Approximate values from a learned model for materials that may not exist (not simulated directly).

| compound | functional | result |
|---|---|---|
| junction between InxAl1−xAs (x = 0.25) and In0.3125Al0.1875Ga0.5As on Al0.5625Ga0.4375As(110) | ML-HSE06 with spin–orbit coupling | estimated energy gap of In0.25Al0.75As 1.6 eV |
| junction between ZnS1−xTex (x = 0.8125) and GaAs1−xSbx (x = 0.6875) on InAs(001) | ML-HSE06 with spin–orbit coupling | estimated energy gap of ZnS0.1875Te0.8125 1.7 eV |
| junction between InxGa1−xP (x = 0.625) and In0.5625Al0.4375As0.75P0.25 on InP(110) | ML-HSE06 with spin–orbit coupling | estimated energy gap of In0.625Ga0.375P 1.2 eV |
| junction between InxGa1−xAs (x = 0.4375) and In0.6875Ga0.3125As0.375P0.625 on InP(001) | ML-HSE06 with spin–orbit coupling | estimated energy gap of In0.4375Ga0.5625As 0.6 eV |
| junction between CdS and Cd0.4375Mg0.5625S0.0625Se0.9375 on InP(001) | ML-HSE06 with spin–orbit coupling | estimated energy gap of CdS 2.1 eV |
| junction between InAs1−xSbx (x = 0.1875) and InxGa1−xSb (x = 0.5625) on InAs(001) | ML-HSE06 with spin–orbit coupling | estimated energy gap of InAs0.8125Sb0.1875 0.12 eV |
| junction between InxGa1−xAs (x = 0.125) and InxAl1−xP (x = 0.5) on In0.75Al0.25As(001) | ML-HSE06 with spin–orbit coupling | estimated energy gap of In0.125Ga0.875As 0.40 eV |
| junction between In0.625Al0.3125Ga0.0625P and Al0.5625Ga0.4375As0.375P0.625 on In0.3125Ga0.6875As(001) | ML-HSE06 with spin–orbit coupling | estimated energy gap of In0.625Al0.3125Ga0.0625P 2.0 eV |